Estimated by a model fitted to DFT

Compound; Space group; System; Theory; Remark; Result
α-quartz SiO2; -; O_i interstitial beside yttrium replacing a silicon atom; ML-HSE06; -; binding energy (positive if they attract) (Y_Si(0) + O_i(+1) → Y_Si–O_i(+1)) 2.17 eV
wurtzite ZnO; P63mc; nearest-neighbor pair of Si on the Zn site and Fe replacing a Zn atom; ML-predicted HSE06; -; binding energy in the neutral charge state 0.07 eV
4H-SiC; P63mc; B substituting for Si paired with Pd replacing a C atom; surrogate HSE06; -; defect-pair binding energy for B_Si(-1) + Pd_C(+1) → B_Si–Pd_C(0) 2.11 eV
bixbyite Y2O3; -; Ni_i defect with the K_Y substitutional defect as its nearest neighbour; ML-HSE06; -; complex binding energy with E_F at the conduction band's bottom -0.02 eV
zircon (ZrSiO4); -; Ga_Si-Ga_Si pair; surrogate HSE06; shallow levels aren't counted; (0/-1) level measured from the valence band maximum 1.12 eV
HfO2; Pca21; interstitial Hf next to interstitial Li; ML-estimated HSE06; -; binding energy (attraction positive) for Hf_i(-1) + Li_i(+1) → Hf_i–Li_i(0) 0.52 eV
CdTe; F-43m; interstitial La diffusion, zinc-blende, charge +3; ML-predicted r2SCAN; -; migration enthalpy 1.08 eV
bixbyite Sc2O3; -; complex of H at an interstitial site and the C interstitial at nearest-neighbour separation; estimated HSE06; -; binding energy with pair and constituents neutral 2.89 eV
In2O3; Ia-3; P_In–V_In pair in charge state -1, bixbyite; ML-estimated HSE06; -; long-range migration barrier 3.32 eV
SnO2; -; +3 state of Y in interstitial configuration, rutile; ML-estimated HSE06; -; migration energy 0.78 eV
zinc-blende InP; F-43m; Cd on the In site next to F in place of one P atom; surrogate HSE06; shallow levels aren't counted; energy of the +1/-1 transition above the valence band top 1.31 eV
zinc-blende GaAs; -; N_i defect as a nearest neighbour of substitutional P on the As site; ML-estimated HSE06; shallow levels aren't counted; energy of the 0/-1 transition above the valence band top 0.67 eV
rock-salt MgO; -; Ti replacing a Mg atom next to a Cr_i interstitial; ML-estimated HSE06; shallow levels aren't counted; ε(+1/0) − E_V 5.04 eV
α-Al2O3; -; first-neighbour pair formed by As substituting for O and interstitial F; ML-HSE06; shallow levels aren't counted; ε(-1/-2) referenced to the valence band edge 4.22 eV
diamond; -; Sn_C-K_i pair; surrogate HSE06; -; binding energy at E_F = the valence band's top -0.07 eV
CaF2; Fm-3m; Ti_Ca substitution next to a H_i interstitial; estimated HSE06; -; fixed-charge binding energy (q = +1) 1.88 eV
cubic BN; -; mobile interstitial Co carrying total charge +2; ML-HSE06; -; long-range migration barrier 1.52 eV
sphalerite (ZnS); -; substitutional Ga on the Zn sublattice paired with Hf substituting for Zn; estimated HSE06; -; binding energy of the neutral pair 0.15 eV
diamond cubic Si; -; extra Ni atom between lattice sites in the first coordination shell of interstitial Na; ML-predicted HSE06; -; binding energy, neutral complex from neutral partners 0.06 eV
β-Ga2O3; -; single Nb atom replacing Ga with C occupying one O site as its nearest neighbour; ML-predicted HSE06; -; charge-neutral pair binding energy 1.51 eV
ZrO2; -; -6 state of Zn_Zr with a neighbouring V_Zr, tetragonal; ML-HSE06; -; migration energy 2.58 eV
wurtzite GaN; -; Cl on N's site next to interstitial Cl; ML-estimated HSE06; shallow levels aren't counted; energy of the +3/+1 transition above the valence band top 1.34 eV
InGaZnO4; P2/m; Ba on In's site next to a vacancy of Ga, an ordered alloy; surrogate HSE06; shallow levels aren't counted; E(0/-1) − E_VBM 1.35 eV
zinc-blende GaP; F-43m; complex of a La_Ga substitution and a S_P substitution; estimated HSE06; -; binding energy (attraction positive) for La_Ga(0) + S_P(+1) → La_Ga–S_P(+1) 0.24 eV
TiSi2; Fddd; Mg hopping via vacancies, C54, on Si's site, paired with a vacancy of Si; estimated r2SCAN; -; migration energy 1.17 eV
bromellite (BeO); -; one Si atom in place of a host Be atom paired with a single Zr atom replacing Be at nearest-neighbour distance; ML-predicted HSE06; -; binding energy with the Fermi level at the conduction band's bottom 0.87 eV
Si2N2O; Cmc21; complex of substitutional Be on the Si sublattice and a V_Si vacancy; ML-HSE06; shallow levels aren't counted; ε(-2/-4) measured down from the conduction band edge 2.99 eV
GeO2; P42/mnm; interstitial As diffusion, rutile, charge +3; estimated r2SCAN; -; hopping barrier for long-range diffusion 2.12 eV
SnO; P4/nmm; diffusing Fe interstitials [+2], tetragonal; estimated r2SCAN; -; long-range migration barrier 0.62 eV
HfZrO4; Pc; N on the O sublattice with Li substituting for Zr as its nearest neighbour, an ordered alloy; ML-predicted HSE06; -; association energy for Li_Zr(-1) + N_O(+2) → Li_Zr–N_O(+1) 3.75 eV
AlN; -; S_N bound to a nearest-neighbour N vacancy carrying total charge +4, wurtzite; ML-estimated r2SCAN; -; activation energy for migration 2.83 eV
2H-WS2; P63/mmc; V_S-O_i complex; surrogate HSE06; -; defect-pair binding energy for v_S(0) + O_i(-2) → v_S–O_i(-2) 1.24 eV